Surrogate-model predictions

Compound  Functional  Remark  Work of separation [J m⁻²]
I4/mcm Co2B(211) on Pm-3m AuZn(100)  ML-predicted r2SCAN+rVV10  -  3.27
Pm-3m TiRu(110) on I4/mmm Ba2ZrO4(001)  ML-predicted r2SCAN+rVV10  this method failed a lab check: work of separation  1.43
I4/mcm Ta5Ge3(110) on Fm-3m Co(111)  ML-predicted r2SCAN+rVV10  -  4.16
I4_1/amd Sn(110) on Im-3m Ta(111)  ML-predicted r2SCAN+rVV10  -  3.42
P6/mmm ZrB2(0001) on F-43m InSb(111)A  ML-predicted r2SCAN+rVV10  this method failed a lab check: work of separation  2.7
Fm-3m Li2O(111) on R-3m GeSb2Te4(0001)  ML-predicted r2SCAN+rVV10  -  0.31
Fd-3m ScNi2(111) on P4/mmm Ca3BN3(110)  ML-predicted r2SCAN+rVV10  this method failed a lab check: work of separation  2.09
Pm-3m CsCl(110) on F-43m AlAs(110)  ML-predicted r2SCAN+rVV10  -  0.36
Fm-3m Co(110) on Fm-3m Au(100)  ML-predicted r2SCAN+rVV10  -  3.27
Fddd TiGe2(111) on Pnma SrCO3(001)  ML-predicted r2SCAN+rVV10  this method failed a lab check: work of separation  0.36
I4/mcm Nb5Si3(100) on P6/mmm YCo5(10-10)  ML-predicted r2SCAN+rVV10  -  4.49
Fd-3m ZnRh2O4(100) on Cmce Ba2PdF6(100)  ML-predicted r2SCAN+rVV10  -  1.46